* a-B70N30 (at.%, ρ = 1.743 g/cm³): ML-r2SCAN+rVV10 (remark: a learned potential made the glass) per-atom formation energy -0.3 eV atom⁻¹